Surrogate-model predictions

crystal & method & remark & W$_{sep}$ [J m-2] \\
\hline
P63/mmc Ti(0001) on P213 PtAl(110) & surrogate r2SCAN+rVV10 & - & 4.61 \\
orthorhombic K$_2$S$_3$(100) covered by cubic Au(111) & surrogate r2SCAN+rVV10 & this method failed a lab check: work of separation & 0.68 \\
cubic CoSi(110) covered by orthorhombic TiGe$_2$(001) & surrogate r2SCAN+rVV10 & - & 2.53 \\
hexagonal VP(10-10) covered by tetragonal PdHg(111) & surrogate r2SCAN+rVV10 & - & 2.11 \\
hexagonal AlB$_2$(0001) covered by cubic NbIr$_3$(111) & surrogate r2SCAN+rVV10 & - & 4.91 \\
Fm-3m Ca(110) on P-3m1 CaCd2Sb2(0001) & surrogate r2SCAN+rVV10 & this method failed a lab check: work of separation & 1.7 \\
cubic ZrN(100) covered by cubic Ra(110) & surrogate r2SCAN+rVV10 & - & 0.74 \\
orthorhombic Sb$_2$Se$_3$(101) covered by cubic ZrRu(110) & surrogate r2SCAN+rVV10 & this method failed a lab check: work of separation & 2.53 \\
orthorhombic MoO$_3$(100) covered by cubic LaSn$_3$(100) & surrogate r2SCAN+rVV10 & this method failed a lab check: work of separation & 2.14 \\
hexagonal Ti$_3$SiC$_2$(0001) covered by orthorhombic Nb$_2$C(011) & surrogate r2SCAN+rVV10 & - & 3.54 \\
tetragonal SrBr$_2$(100) covered by orthorhombic Ni$_2$Si(100) & surrogate r2SCAN+rVV10 & this method failed a lab check: work of separation & 0.94 \\
R-3m Ti8C5(01-15) on P-3m1 Ti2O(10-10) & surrogate r2SCAN+rVV10 & - & 4.04 \\
cubic HoS(100) covered by hexagonal WN(10-12) & surrogate r2SCAN+rVV10 & - & 2.56 \\
monoclinic ZrTe$_3$(001) covered by cubic Cu(110) & surrogate r2SCAN+rVV10 & - & 1.32 \\
cubic LaH$_2$(111) covered by hexagonal WC(10-10) & surrogate r2SCAN+rVV10 & - & 3.14 \\
cubic RbI(100) covered by tetragonal CaO$_2$(001) & surrogate r2SCAN+rVV10 & - & 0.25 \\